Estimates from a network trained on simulations.

When melt-quenched amorphous Sb15Te11S74 is calculated with an ML model of a learned potential, the volumetric mass density is 3.33 g cm⁻³.
We ran an ML model of a learned potential on melt-quenched amorphous Ga8Ge10Si20S62 and found that its volumetric mass density is 2.23 g cm⁻³.
We ran an ML model of a learned potential on melt-quenched amorphous As20Te71Se9 and found that its volumetric mass density is 5.51 g cm⁻³.
When amorphous Ge20Si14Se38Te28 is calculated with an ML model of a learned potential, the volumetric mass density is 4.22 g cm⁻³.
We ran an ML model of a learned potential on melt-quenched amorphous 40.9La2O3·48.5SiO2·10.6Al2O3 and found that its volumetric mass density is 4.82 g cm⁻³.
When melt-quenched amorphous 70.1SiO2·29.9Sc2O3 is calculated with an ML model of a learned potential, the volumetric mass density is 2.87 g cm⁻³.
When amorphous S72Ta28 oxide is calculated with an ML model of a learned potential, the volumetric mass density is 3.99 g cm⁻³.
When amorphous Si45Sc25Al17Ti13 oxide is calculated with an ML model of a learned potential, the volumetric mass density is 2.80 g cm⁻³.
We ran an ML model of a learned potential on melt-quenched amorphous 48.9MgO·42.4SiO2·8.7Ta2O5 and found that its volumetric mass density is 3.77 g cm⁻³.
When amorphous Ta39Se38Sr23 oxide is calculated with an ML model of a learned potential, the volumetric mass density is 5.29 g cm⁻³.
We ran an ML model of a learned potential on melt-quenched amorphous Ge10Si31Sb18Se28S13 and found that its volumetric mass density is 3.77 g cm⁻³.
When amorphous Al62Si23La15 oxide is calculated with an ML model of a learned potential, the volumetric mass density is 3.39 g cm⁻³.
When melt-quenched amorphous Si16Sb11Se73 is calculated with an ML model of a learned potential, the volumetric mass density is 3.95 g cm⁻³.
When melt-quenched amorphous Te0.62Al0.31La0.07O1.001N0.539 is calculated with an ML model of a learned potential, the volumetric mass density is 4.58 g cm⁻³.
We ran an ML model of a learned potential on melt-quenched amorphous Ga26As35S39 and found that its volumetric mass density is 3.79 g cm⁻³.
We ran an ML model of a learned potential on amorphous Si36Ta33Ti31 oxide and found that its volumetric mass density is 4.31 g cm⁻³.
We ran an ML model of a learned potential on melt-quenched amorphous 52.6SiO2·42.1MgO·5.3Al2O3 and found that its volumetric mass density is 2.56 g cm⁻³.
We ran an ML model of a learned potential on melt-quenched amorphous Si31Te69 and found that its volumetric mass density is 4.30 g cm⁻³.
We ran an ML model of a learned potential on melt-quenched amorphous Ge68Si15As17 and found that its volumetric mass density is 4.66 g cm⁻³.
We ran an ML model of a learned potential on melt-quenched amorphous Sr0.74Si0.26O0.84N0.28 and found that its volumetric mass density is 4.11 g cm⁻³.
When melt-quenched amorphous 42.9Y2O3·57.1SiO2 is calculated with an ML model of a learned potential, the volumetric mass density is 4.19 g cm⁻³.
We ran an ML model of a learned potential on amorphous Mg54As34Ti12 oxide and found that its volumetric mass density is 3.59 g cm⁻³.
We ran an ML model of a learned potential on amorphous S87Mg13 oxynitride with 8% N and found that its volumetric mass density is 2.90 g cm⁻³.
We ran an ML model of a learned potential on melt-quenched amorphous Si0.87Mg0.13O0.994N0.584 and found that its volumetric mass density is 2.64 g cm⁻³.